# Machine-learning estimates

With ML-DFT-r2SCAN, we obtain for the Au–O antisite pair in orthorhombic ordered K2.25Na0.75AuO2 (Pban) (charge: 0) an energy to exchange two nearby atoms of 3.08 eV.
With ML-DFT-r2SCAN, we obtain for amorphous SiO2/HfO2 with an oxide layer of 75% W and 25% Sr (remark: a learned potential made the glass; this method failed a lab check; the HfO2 is largely crystalline) a threshold shift of -0.499 V.
Calculations on Mo(110) on SrO(001) (rock salt structure) with ML-r²SCAN+rVV10 with HSE06 band edges yield an electron barrier of 1.54 eV.
Calculations on the (0001) surface plane of hexagonal Ni3AgBi2 (P6/mmm) with ML-RPBE yield an adsorption energy of CO by RPBE of -1.33 eV.